The following values are all machine-learning estimates of the named functional's results, rather than calculations or measurements. Some random noise has been added.

Q: What is the ML-estimated DFT-r2SCAN bulk-to-interface segregation energy for a single F interstitial placed at the Gd-on-SiGe(110) interface (remark: an idealized interface)? A: about -5.9 eV.
In the case of the Zr interstitial sitting between the ZrIr$_3$ film and the Si(111) surface (remark: an idealized interface), the segregation energy (best interface site versus semiconductor bulk, negative values favour pile-up) from ML-estimated DFT-r2SCAN is -2.5 eV.
For the Cl_i defect located at the Si(100)/VH$_2$ boundary (remark: an idealized interface), the interfacial segregation energy (energy at the preferred interface site, taking the semiconductor interior as zero) expected from ML-estimated DFT-r2SCAN is -4.36 eV.
ML-estimated DFT-r2SCAN interfacial segregation energy (energy at the preferred interface site, taking the semiconductor interior as zero) for Zn at an interstitial site in the interfacial region of Ta$_5$Si$_3$ (relaxed from COD 1528331)/Si(111) (remark: an idealized interface): -1.1 eV.
ML-estimated DFT-r2SCAN | the Sr/Si(100) interface with Mg on a host lattice site (remark: an idealized interface) | dopant segregation energy | -2.4 eV
Result for the VRh (relaxed from COD 1523175)/Si(100) interface with an interstitial Cl atom (remark: an idealized interface), ML-estimated DFT-r2SCAN level, interfacial dopant segregation energy: -2.6 eV.
Our ML-estimated DFT-r2SCAN estimate of the dopant segregation energy for the Fe interstitial located at the Ge(111)/Au (fcc) boundary (remark: an idealized interface) is -1.6 eV.
Our ML-estimated DFT-r2SCAN estimate of the interfacial dopant segregation energy for an extra Zn atom between lattice sites at an interface site in the CaGe/Si(110) stack (remark: an idealized interface) is -2.36 eV.
For a system consisting of an interstitial Mn atom at the junction of a-Lu$_{0.8}$Ti$_{0.2}$O$_{1.6}$ and Si(100) (remark: an idealized interface; a learned potential made the glass), the ML-estimated DFT-r2SCAN solute segregation energy (energy with the dopant at its preferred interface site less that with it in the semiconductor) is about 0.68 eV.
[ML-estimated DFT-r2SCAN] The segregation energy (negative when the best interface site is more stable than a site inside the semiconductor) for S at a site normally held by Si at the buried interface of CuTe-covered Si(100) (remark: an idealized interface) is -1.5 eV.
The ML-estimated DFT-r2SCAN dopant segregation energy for an extra Zr atom between lattice sites in the interfacial region of Mg$_2$La (relaxed from COD 2206344)/Si(111) (remark: an idealized interface) is -0.40 eV.
Using ML-estimated DFT-r2SCAN, we find that the interfacial segregation energy (energy at the preferred interface site, taking the semiconductor interior as zero) for Mg on the Si sublattice at the buried interface of TiAl$_2$ (relaxed from COD 1528043)-covered Si(110) (remark: an idealized interface) is -2.81 eV.
The ML-estimated DFT-r2SCAN prediction for the segregation energy (final minus initial energy as the dopant leaves the semiconductor interior for the best interface site) of Ta at an interstitial site located at the SiGe(100)/VGe$_2$ boundary (remark: an idealized interface) is about -3.4 eV.
Evaluating the energy of segregation (dopant at the optimal interface site minus dopant in the semiconductor) for an extra C atom between lattice sites at the junction of a-Ga$_{0.7}$La$_{0.3}$O$_{1.5}$ and Si(100) (remark: an idealized interface; a learned potential made the glass) with ML-estimated DFT-r2SCAN gives -0.5 eV.
